Estimates for ideal, clean interfaces

crystal & functional & remark & result \\
\hline
Ce(111) coating on Ca-terminated orthorhombic perovskite-type CaZrO$_3$(010) & ML-predicted r²SCAN+rVV10 & this method failed a lab check: a work of adhesion's change between two substrates & separation work 1.35 J/m² \\
Cmcm TiSi2(010) on Pnma NiGe(001) & ML-predicted r²SCAN+rVV10 & - & ideal work of separation (W$_{sep}$) 2.9 J/m² \\
A15 Nb$_3$Te(111) on top of fcc Pt(111) & ML-predicted r²SCAN+rVV10 & - & ideal work of separation (W$_{sep}$) 5.08 J/m² \\
Al$_3$Sc(111) coating on anti-CdI2-type Nb$_2$C(0001) & ML-predicted r²SCAN+rVV10 & this method has passed no lab check, and failed one on pairs that react & separation work 3.86 J/m² \\
fcc Au(110) on top of hexagonal Ta$_4$AlC$_3$(0001) & ML-predicted r²SCAN+rVV10 & - & ideal work of separation (W$_{sep}$) 3.71 J/m² \\
R-3c LaCuO3(01-12) on I4/mcm Mo2B(001) & ML-predicted r²SCAN+rVV10 & - & ideal work of separation (W$_{sep}$) 6.65 J/m² \\
C15 ScNi$_2$(111) on top of cubic FeNi$_3$(100) & ML-predicted r²SCAN+rVV10 & - & ideal work of separation (W$_{sep}$) 4.47 J/m² \\
fcc Ni(111) on top of tetragonal Ti$_5$Se$_4$(110) & ML-predicted r²SCAN+rVV10 & - & ideal work of separation (W$_{sep}$) 2.25 J/m² \\
Os(0001) coating on rutile-type ZnF$_2$(100) & ML-predicted r²SCAN+rVV10 & this method has passed no lab check, and failed one on pairs that react & separation work 0.86 J/m² \\
hexagonal Be(0001) on top of L10 MnPt(110) & ML-predicted r²SCAN+rVV10 & - & ideal work of separation (W$_{sep}$) 3.78 J/m² \\
W(110) coating on C(111) (diamond type) & ML-predicted r²SCAN+rVV10 & this method failed its lab check & separation work 2.97 J/m² \\
C2/m Ni3Sn4(001) on P63/mmc Dy(10-11) & ML-predicted r²SCAN+rVV10 & - & ideal work of separation (W$_{sep}$) 2.62 J/m² \\
cubic MgAu(100) on top of hexagonal Hf(0001) & ML-predicted r²SCAN+rVV10 & - & ideal work of separation (W$_{sep}$) 3.39 J/m² \\
orthorhombic Pd$_3$B(001) on top of tetragonal NbTe$_4$(110) & ML-predicted r²SCAN+rVV10 & - & ideal work of separation (W$_{sep}$) 1.43 J/m² \\
Ni(111) on ZrO2(110) (polar orthorhombic hafnia structure) & ML-predicted r²SCAN+rVV10 & this method failed a lab check: a work of adhesion's change between two substrates & separation work 1.78 J/m² \\
fcc Rh(111) on top of bcc Cr(100) & ML-predicted r²SCAN+rVV10 & - & ideal work of separation (W$_{sep}$) 4.79 J/m² \\
rock-salt InTe(111) on top of SiC(110) (F$\bar{4}$3m) & ML-predicted r²SCAN+rVV10 & this method failed a lab check: work of separation & ideal work of separation (W$_{sep}$) 1.83 J/m² \\
cubic TiN(100) on top of 1T-PtTe$_2$(0001) & ML-predicted r²SCAN+rVV10 & - & ideal work of separation (W$_{sep}$) 0.77 J/m² \\
hexagonal Zr(10$\bar{1}$1) on top of orthorhombic Nb$_3$B$_4$(001) & ML-predicted r²SCAN+rVV10 & - & ideal work of separation (W$_{sep}$) 4.38 J/m² \\
cubic TaN(100) on top of cubic ScSb(100) & ML-predicted r²SCAN+rVV10 & - & ideal work of separation (W$_{sep}$) 1.28 J/m² \\
fcc Au(100) on top of orthorhombic Co$_2$Si(101) & ML-predicted r²SCAN+rVV10 & - & ideal work of separation (W$_{sep}$) 3.08 J/m² \\
Im-3m W(100) on P-3m1 CaZn2As2(10-11) & ML-predicted r²SCAN+rVV10 & this method failed a lab check: work of separation & ideal work of separation (W$_{sep}$) 2.28 J/m² \\
monoclinic TaSb$_2$(001) on top of rhombohedral LaSb$_5$O$_{12}$(10$\bar{1}$4) & ML-predicted r²SCAN+rVV10 & this method failed a lab check: work of separation & ideal work of separation (W$_{sep}$) 3.09 J/m² \\
rhombohedral LaCuO$_3$(10$\bar{1}$4) on top of rhombohedral PrAlO$_3$(11$\bar{2}$0) & ML-predicted r²SCAN+rVV10 & this method failed a lab check: work of separation & ideal work of separation (W$_{sep}$) 3.34 J/m² \\
I41/amd YPO4(110) on Ibam SiSe2(100) & ML-predicted r²SCAN+rVV10 & - & ideal work of separation (W$_{sep}$) 0.24 J/m² \\
Fm-3m LuS(100) on Cmcm ScSi(001) & ML-predicted r²SCAN+rVV10 & - & ideal work of separation (W$_{sep}$) 1.44 J/m² \\
cubic VN(100) on top of cubic CuI(100) & ML-predicted r²SCAN+rVV10 & this method failed a lab check: work of separation & ideal work of separation (W$_{sep}$) 0.76 J/m² \\
hexagonal Ta$_2$AlC(0001) on top of cubic BP(111)A & ML-predicted r²SCAN+rVV10 & this method failed a lab check: work of separation & ideal work of separation (W$_{sep}$) 4.62 J/m² \\
body-centered tetragonal In(001) on top of cubic CuCl(100) & ML-predicted r²SCAN+rVV10 & this method failed a lab check: work of separation & ideal work of separation (W$_{sep}$) 0.81 J/m² \\
Pm-3m HoHg(100) on P42/nmc ZrO2(001) & ML-predicted r²SCAN+rVV10 & this method failed a lab check: work of separation & ideal work of separation (W$_{sep}$) 2.76 J/m² \\
B2 TiTc(100) on top of hexagonal K$_3$Bi(10$\bar{1}$1) & ML-predicted r²SCAN+rVV10 & this method failed a lab check: work of separation & ideal work of separation (W$_{sep}$) 1.26 J/m² \\
orthorhombic Y$_4$C$_5$(100) on top of rhombohedral RbHoSe$_2$(0001) & ML-predicted r²SCAN+rVV10 & this method failed a lab check: work of separation & ideal work of separation (W$_{sep}$) 0.39 J/m² \\